Q: What does ML-r²SCAN give for Ho₃CuCeS₇ (No. 173)?
A: The bulk modulus divided by modulus of rigidity is 1.9.

Q: What does ML-r2SCAN+rVV10 give for Ca₄Sr₂Sb (No. 122)?
A: The bulk modulus divided by modulus of rigidity is 1.7.

Task: estimate the ML-r²SCAN result for Al₁₆Si₇Ag₁₂Sn (No. 47).
Answer: bulk modulus divided by modulus of rigidity 3.1

Q: What does ML-r²SCAN give for Ti₁₈Ga₂CoNi₃ (No. 160)?
A: The bulk modulus divided by modulus of rigidity is 2.6.